# Neural-network predictions for materials that may not exist (not calculations)

ML-r2SCAN run on Sc7FeO12 (C2/c) finished: reflectance R (hν < E_g) = 0.134
ML-r2SCAN run on MgScBiO4 (C2/c), 300 K finished: phonon frequency below which 50% of the heat is carried = 48.0 1/cm
ML-r2SCAN run on LiRhZn2 (Fm-3m) finished: cell volume per atom = 13.0 Å³ per atom
ML-r2SCAN run on Sc2FeSnP5 (Aem2) finished: interband ε_2 at 1 eV = 23.2
ML-r2SCAN shifted to the HSE06 gap run on Ti2In3Cu3O8 (P21/c) finished: coefficient of direct absorption for 589 nm light = 3.2 per μm
ML-r2SCAN run on V5Ru6As (Immm) finished: phonon free energy F_ph(600 K) = -123 meV per atom
ML-r2SCAN run on Fe4CoGa7O18 (P2) finished: bandgap (r2SCAN, SOC not included) = 1.67 eV
ML-r2SCAN+rVV10 run on Ba2GeSe4 (P21/m), 300 K finished: κ_L at 100 nm grain size = 0.58 W/mK
ML-r2SCAN+U run on Fe4Cr3O14 (P42/mnm) finished: magnetization = 0.146 T
ML-r2SCAN with spin–orbit coupling run on BaSbF7 (P-1) finished: spin-splitting energy ΔE (VB) = 0.00 meV
ML-r2SCAN run on V24Mo5Ir15Se4 (P2221) finished: interband ε_2 at 5 eV = 12.1
ML-r2SCAN run on Ga3Ti2Si18 (Fd-3m) finished: first moment of the normalized phonon density of states = 279 1/cm
ML-r2SCAN run on Cs2Na4CdMoH13 (I4/mcm) finished: energy difference between the first and second conduction bands = 0.59 eV
ML-r2SCAN run on ScZn6Rh3Au2 (Pbam) finished: hyperbolic window width = 0.000 eV
ML-r2SCAN run on CaMg4ReH11 (P21) finished: ionic dielectric constant = 8.7
ML-r2SCAN+U shifted to the HSE06 gap run on CuNiAlH6 (P-31c) finished: refractive index perpendicular to the c axis at 589 nm = 2.99
ML-r2SCAN run on Cs4K2ZnSi2O8 (P42/mnm), 300 K finished: lattice thermal conductivity = 0.86 W/mK
ML-r2SCAN run on Cu4Au3Ga2 (C2/m) finished: hyperbolic window width = 0.000 eV
ML-r2SCAN+rVV10 run on KLaCdCl6 (P-31c) finished: predicted SOC-corrected minimum direct gap = 4.86 eV
ML-r2SCAN+rVV10 run on Cu3Sn10Ge3Sb3Te17 (P3m1) finished: E_coh (SOC) = 3.02 eV/atom
ML-r2SCAN+rVV10 run on CsZnScTe3 (Cmcm) finished: density of states effective mass of holes = 0.65 m_0
ML-r2SCAN run on Mg3Hf2Al18 (Fd-3m) finished: average speed of sound = 4.11 km s⁻¹
ML-r2SCAN run on Zr2ScAl2Si14 (P4/mbm) finished: density of states at the Fermi level with spin-orbit coupling = 0.313 per eV per atom
ML-optB86b-vdW run on Ge2TeSe (P21/m) finished: mass density = 5.71 g/cm3